Values estimated by a neural network for real and hypothetical materials (not calculations)

Calculations on ThCu5Al7 in Imm2 with ML-r²SCAN yield an imaginary part of the relative permittivity at 633 nm of 33.2.
With ML-r²SCAN, we obtain for Ag2GaBSe4 in I-4 a phonon free energy F_ph(1000 K) of -423 meV/atom.
With ML-r²SCAN, we obtain for CuPtGeS4 in Imma a 12 component of the elastic stiffness tensor in Voigt notation of 58 GPa.
With ML-r2SCAN+rVV10, we obtain for YCF in C2/m a reflectance at 550 nm of 31.2 %.